However they are worded, all statements below give machine-learned estimates of the named method's results, not calculations or measurements. Some random noise has been added.

In the ML-estimated r2SCAN description of one Al atom in place of a host Si atom at an interface site in the WGe2 (MoSi2 type)/Si(001) stack (remark: an idealized interface), the dopant segregation energy is -0.81 eV.
Within ML-estimated r2SCAN, the segregation energy (best interface site versus semiconductor bulk, negative values favour pile-up) for an interstitial Au atom where Pt2Ge meets Si(001) (remark: an idealized interface) comes to -2.55 eV.
The ML-estimated HSE06 interstitial-to-cluster binding energy for one Zn atom in an interstitial position bound to the BV cluster in Ge (remark: all defects neutral) is 4.8 eV.
Applied to the W(110)/molybdenum disilicide-type MoSi2(101) junction incorporating B at 6.2 atoms per nm² (remark: not checked against measurements), ML-estimated r2SCAN gives the interfacial work of separation (both surfaces relaxed, impurity retained by the one that binds it more strongly) as 3.9 J/m².
Q: What is the ML-estimated HSE06 complex binding energy (sum of the two neutral formation energies minus that of the neutral pair) for the nearest-neighbour pair of In at a site normally held by Ge and Sc on the Ge sublattice in SiGe (F-43m)? A: about 0.67 eV.
As for Sc at an interstitial site where Ir2Si meets Si(110) (remark: an idealized interface), the interface segregation energy (lowest-energy interface site minus semiconductor bulk site) with ML-estimated r2SCAN comes out at -2.69 eV.
In the ML-estimated HSE06 description of wurtzite GaN containing the Nb interstitial and P occupying one N site as nearest neighbours, the binding energy (neutral pair relative to its separate neutral parts, positive if bound) is 1.5 eV.
Next is the Sb(0001)/ZrO2-ended BaZrO3(001) (cubic perovskite structure) interface after the addition of Cr at 0.75 monolayer coverage (remark: not checked against measurements), where ML-estimated r2SCAN puts the work of separation (relaxed separated slabs minus the joined interface, per unit area, with the impurity on its preferred side) at 0.8 J/m2.
We consider Pd occupying one Ge site adjacent to a single Co atom replacing Ge in Ge, for which the ML-estimated HSE06 binding energy (separated minus paired, all defects neutral) is 0.0 eV.
Question: For the Ag_i defect where Na (bcc) meets SiGe(110) (remark: an idealized interface), what is the interface segregation energy in ML-estimated r2SCAN? Answer: -2.06 eV.
[ML-estimated r2SCAN] The relaxed work of separation (cost per unit area of detaching the film, with the impurity on the more favourable face) for Ir(111) on HfO2(101) (tetragonal zirconia structure) with S at an areal density of 11.1 nm^-2 trapped beneath the film (remark: not checked against measurements) is 0.15 J/m2.
The defect-defect binding energy that ML-estimated HSE06 assigns to vanadium at an interstitial site immediately neighbouring a single Cl atom replacing Ge in germanium (remark: all defects neutral) is about 2.38 eV.
Turning to the interface between Cu(111) and Ti-ended Ti2SC(0001) (211 MAX structure) containing an amount of S equivalent to 0.58 ML (remark: this method has passed no lab check, and failed one on pairs that react), the ML-estimated r2SCAN+rVV10 work of separation (relaxed, with the impurity staying on whichever surface gives the lower energy) amounts to about 1.8 J/m².
Going by ML-estimated r2SCAN+rVV10, the relaxed separation work (lower of the values for leaving the impurity on the film or on the substrate) for the Ag(111)/Ti-ended Mn5Si3-type Ti5Si3(0001) stack with C at a dose of 1.0e15 cm^-2 between the layers (remark: this method has passed no lab check, and failed one on pairs that react) should be 1.6 J/m².
For N on the Ge sublattice immediately neighbouring Ta at a site normally held by Si in SiGe (F-43m), ML-estimated HSE06 gives the defect binding energy (pair and separate parts all uncharged, positive means bound) as 2.9 eV.
If you need the binding energy for one Mg atom in place of a host Zn atom and H at a site normally held by S in adjacent positions in the zinc-blende ZnS lattice (remark: all defects neutral), ML-estimated HSE06 gives about 0.65 eV.
